# Predictions of a model fitted to DFT for known or invented materials (not first-principles results)

Calculations on HfSb2O7 [C2221] with ML-r2SCAN+rVV10 yield an E_form of -2.17 eV atom⁻¹.
With ML-r2SCAN+rVV10, we obtain for Ga4SbAsP2 [I-4, no. 82] an E_form of -0.36 eV atom⁻¹.
Calculations on ZnAg7F12 [R-3, no. 148] with ML-r2SCAN yield an E_form of -1.39 eV atom⁻¹.
With ML-r2SCAN, we obtain for Gd3O4Cl [Cmcm] an E_form of -3.61 eV atom⁻¹.
Calculations on YGeBO5 [P31] with ML-HSE06 yield an E_form of -2.65 eV atom⁻¹.
With ML-r2SCAN+rVV10, we obtain for LaCa2S3 [Pmm2, no. 25] an E_form of -2.41 eV atom⁻¹.
With ML-r2SCAN, we obtain for W8Y7Gd8LaO48 [R-3m, no. 166] an E_form of -3.28 eV atom⁻¹.
With ML-r2SCAN, we obtain for NiCu4Zn [Pmma] an E_form of -0.03 eV atom⁻¹.
Calculations on Sn2GaSc4N2 [P-6m2, no. 187] with ML-r2SCAN yield an E_form of -1.22 eV atom⁻¹.
With ML-r2SCAN+rVV10, we obtain for InBi12O20 [I23, no. 197] an E_form of -1.32 eV atom⁻¹.
Calculations on EuNiN [P42/mmc] with ML-r2SCAN yield an E_form of -0.79 eV atom⁻¹.
Calculations on Sn3BeAg2Ge3 [P63/mmc, no. 194] with ML-r2SCAN yield an E_form of 0.20 eV atom⁻¹.
With ML-r2SCAN, we obtain for Bi4PtRh3SrK [P-1, no. 2] an E_form of -0.41 eV atom⁻¹.
With ML-r2SCAN+U, we obtain for Na2MnCO7As [P21/m, no. 11] an E_form of -1.84 eV atom⁻¹.
Calculations on Rh2Mn3 [Pnma, no. 62] with ML-r2SCAN yield an E_form of -0.38 eV atom⁻¹.
With ML-r2SCAN+rVV10, we obtain for BiAgSr2S4 [P2/m, no. 10] an E_form of -1.38 eV atom⁻¹.
Calculations on Tl7Sn18Sb7As3 [P-6m2] with ML-r2SCAN+rVV10 yield an E_form of 0.01 eV atom⁻¹.
Calculations on Mo3V3Nb2 [Immm, no. 71] with ML-r2SCAN yield an E_form of -0.07 eV atom⁻¹.
With ML-r2SCAN+U, we obtain for TiP4O12 [P21] an E_form of -2.48 eV atom⁻¹.
With ML-r2SCAN, we obtain for Mn6WTi5 [Cmmm, no. 65] an E_form of -0.08 eV atom⁻¹.
Calculations on Mg5Si2O8(SO4) [Pnma] with ML-r2SCAN yield an E_form of -2.79 eV atom⁻¹.
Calculations on Ba2Zn2In [Immm] with ML-r2SCAN yield an E_form of -0.32 eV atom⁻¹.
With ML-r2SCAN, we obtain for Ba7Rh12Ca2 [P-3m1, no. 164] an E_form of -0.26 eV atom⁻¹.
Calculations on IrSbSe [P-62m, no. 189] with ML-r2SCAN+rVV10 yield an E_form of -0.45 eV atom⁻¹.